# Learned estimates of DFT results for known or invented materials (not calculations)

Formula  Symmetry  Case  Theory  E$_{vac}$ − E$_{VBM}$ [eV]
orthorhombic MgBr$_2$·H$_2$O  Pnma  (010) slab  ML-r2SCAN+rVV10  7.04